# ML estimates for possibly hypothetical materials

The (113) surface of As2O5 [P41212] was studied in ML-r2SCAN meta-GGA, where its IP equals 8.51 eV.
Within ML-r2SCAN+rVV10, the B-terminated ZrB2(0001)–Pb(001) interface (remark: this method failed a lab check) is found to have a W_sep of 2.16 J/m².